Surrogate-model predictions

ML-predicted r2SCAN+rVV10 gives Tb(10-10) [P63/mmc] deposited on TaC(100) [Fm-3m] a work of separation of 2.72 J/m².
ML-predicted r2SCAN+rVV10 gives Tm(0001) [P63/mmc] deposited on TiAlN2(110) [P4/mmm] [rock salt (100)] a work of separation of 2.53 J/m².
ML-predicted r2SCAN+rVV10 predicts that Ti5Si3(10-10) [P63/mcm] deposited on KAlF4(001) [P4/mbm] (remark: this method failed a lab check: work of separation) has a work of separation of 0.25 J/m².
ML-predicted r2SCAN+rVV10 predicts that NbGe2(0001) [P6222] deposited on W(100) [Im-3m] has a work of separation of 4.66 J/m².
ML-predicted r2SCAN+rVV10 predicts that PaN(111) [Fm-3m] deposited on MoTe2(0001) [P63/mmc] (remark: this method failed a lab check: work of separation) has a work of separation of 1.89 J/m².
ML-predicted r2SCAN+rVV10 predicts that Fe2B(001) [I4/mcm] deposited on HfO2(10-1) [P21/c] (remark: this method failed a lab check: work of separation) has a work of separation of 1.68 J/m².
ML-predicted r2SCAN+rVV10 gives PdGa(110) [P213] deposited on ZrGe2(010) [Cmcm] a work of separation of 2.57 J/m².
ML-predicted r2SCAN+rVV10 gives NaRhO2(10-14) [R-3m] deposited on CaHBr(001) [P4/nmm] a work of separation of 0.35 J/m².
ML-predicted r2SCAN+rVV10 predicts that Hf(0001) on a TiAl-terminated Ti3AlC(111) substrate (remark: this method has passed no lab check, and failed one on pairs that react) has a work of separation of 3.88 J/m².
ML-predicted r2SCAN+rVV10 predicts that Pd(001) on a tungsten carbide-structured TaN(10−10) substrate (remark: this method has passed no lab check, and failed one on pairs that react) has a work of separation of 2.45 J/m².
ML-predicted r2SCAN+rVV10 predicts that BaNiO3(11-20) [P63/mmc] deposited on SrCaGe(100) [Pnma] has a work of separation of 1.89 J/m².
ML-predicted r2SCAN+rVV10 predicts that R-3m LiPb(10-11) on Fm-3m Au(111) has a work of separation of 1.82 J/m².
ML-predicted r2SCAN+rVV10 gives P63mc CdS(0001)A on R3m MoS2(0001) a work of separation of 0.3 J/m².
ML-predicted r2SCAN+rVV10 gives Nb3Ge(100) [Pm-3n] deposited on SnO2(110) [P42/mnm] (remark: this method failed a lab check: work of separation) a work of separation of 2.78 J/m².
ML-predicted r2SCAN+rVV10 gives LaCu2(0001) [P6/mmm] deposited on B13C2(0001) [R-3m] a work of separation of 3.23 J/m².
ML-predicted r2SCAN+rVV10 predicts that Fm-3m Pd(100) on Pnma MoGe2(101) has a work of separation of 3.87 J/m².